Estimated by a model fitted to DFT

Fm-3m TaC(100) on Pm-3m BaMoO3(110) was studied in ML-predicted r2SCAN+rVV10, where its work of separation equals 1.2 J/m².
P4/nmm TaMoN(001) on I4/mcm Zr2Si(211) was studied in ML-predicted r2SCAN+rVV10, where its work of separation equals 2.5 J/m².
a NbIr3(110) [Pm-3m]/YTaO4(001) [P2/c] stack was studied in ML-predicted r2SCAN+rVV10 (remark: this method failed a lab check: work of separation), where its work of separation equals 1.9 J/m².
Within ML-predicted r2SCAN+rVV10, a GeF2(011) [P212121]/CdTe(110) [F-43m] stack is found to have a work of separation of 0.2 J/m².
a Hf3AlN(010) [Cmcm]/SrZnO2(001) [Pnma] stack was studied in ML-predicted r2SCAN+rVV10 (remark: this method failed a lab check: work of separation), where its work of separation equals 3.3 J/m².
a CoGe(001) [C2/m]/BaWO4(001) [I41/a] stack was studied in ML-predicted r2SCAN+rVV10 (remark: this method failed a lab check: work of separation), where its work of separation equals 1.2 J/m².
Within ML-predicted r2SCAN+rVV10, an Al4C3(0001) [R-3m]/Sb2Te2Se(0001) [R-3m] stack is found to have a work of separation of 0.4 J/m².
a KZnF3(100) [Pm-3m]/CuPN2(101) [I-42d] stack was studied in ML-predicted r2SCAN+rVV10, where its work of separation equals 1 J/m².
Within ML-predicted r2SCAN+rVV10, a Cr(100) [Im-3m]/Pt(111) [Fm-3m] stack is found to have a work of separation of 5.1 J/m².
a MoSe2(0001) [P63/mmc]/CuInSe2(101) [I-42d] stack was studied in ML-predicted r2SCAN+rVV10, where its work of separation equals 0.2 J/m².
Within ML-predicted r2SCAN+rVV10, a NbRu(111) [P4/mmm]/RhTe(10-10) [P63/mmc] stack is found to have a work of separation of 2.8 J/m².
Within ML-predicted r2SCAN+rVV10, a Si2N2O(100) [Cmc21]/K3P(0001) [P63/mmc] stack is found to have a work of separation of 1.6 J/m².
a NbGa3(101) [I4/mmm]/MnF2(101) [P42/mnm] stack was studied in ML-predicted r2SCAN+rVV10 (remark: this method failed a lab check: work of separation), where its work of separation equals 1.1 J/m².
Cd(0001) on top of WO3(001) (monoclinic tungsten trioxide type) was studied in ML-predicted r2SCAN+rVV10 (remark: this method failed a lab check: a work of adhesion's change between two substrates), where its work of separation equals 0.6 J/m².
Fm-3m Ir(100) on I4/mmm In(101) was studied in ML-predicted r2SCAN+rVV10, where its work of separation equals 3.9 J/m².
a Ni3B(010) [Pnma]/Bi(0001) [R-3m] stack was studied in ML-predicted r2SCAN+rVV10, where its work of separation equals 2.1 J/m².
Within ML-predicted r2SCAN+rVV10, P63/mmc Ru(0001) on C2/m CoGe(110) is found to have a work of separation of 4.3 J/m².
Within ML-predicted r2SCAN+rVV10, P63/mmc Tc(0001) on Cmcm Pd3S(001) is found to have a work of separation of 3.3 J/m².
a Ti2InN(0001) [P63/mmc]/BaMg2Sb2(0001) [P-3m1] stack was studied in ML-predicted r2SCAN+rVV10 (remark: this method failed a lab check: work of separation), where its work of separation equals 2.2 J/m².
Within ML-predicted r2SCAN+rVV10, a Ta(110) [Im-3m]/PtCoO2(0001) [R-3m] stack is found to have a work of separation of 7.2 J/m².
Within ML-predicted r2SCAN+rVV10, a Sr4P2O(101) [I4/mmm]/BaS3(100) [P-421m] stack is found to have a work of separation of 0.9 J/m².
Within ML-predicted r2SCAN+rVV10, a NbN(100) [Fm-3m]/Sc2C(0001) [P-3m1] stack is found to have a work of separation of 2.5 J/m².
Within ML-predicted r2SCAN+rVV10, a TiS2(0001) [P-3m1]/6H SiC(0001)B stack is found to have a work of separation of 1.1 J/m².
Within ML-predicted r2SCAN+rVV10, an InF3(10-14) [R-3c]/InBO3(10-14) [R-3c] stack is found to have a work of separation of 2.2 J/m².
P63/mmc TlInS2(10-12) on I4/mmm Sr3Ti2O7(001) was studied in ML-predicted r2SCAN+rVV10, where its work of separation equals 0.5 J/m².
Within ML-predicted r2SCAN+rVV10, a NdPt2(110) [Fd-3m]/Sr2Ru3O10(10-1) [C2/m] stack is found to have a work of separation of 4 J/m².
Within ML-predicted r2SCAN+rVV10, a Ca(111) [Fm-3m]/CuS(0001) [P63/mmc] stack is found to have a work of separation of 4.5 J/m².
Within ML-predicted r2SCAN+rVV10, Pnma IrGe(001) on P6/mmm ThNi2(10-10) is found to have a work of separation of 3.5 J/m².
Within ML-predicted r2SCAN+rVV10, a ZrSiSe(001) [P4/nmm]/Ga(100) [Cmce] stack is found to have a work of separation of 0.5 J/m².
Fm-3m PtIn2(111) on Im-3m Na(111) was studied in ML-predicted r2SCAN+rVV10, where its work of separation equals 1.2 J/m².
Im-3m Nb(110) on Pm-3m LuMg(100) was studied in ML-predicted r2SCAN+rVV10, where its work of separation equals 2.9 J/m².
Within ML-predicted r2SCAN+rVV10, P4/mmm NbIr(100) on R-3m Sr2NI(10-14) (remark: this method failed a lab check: work of separation) is found to have a work of separation of 1.7 J/m².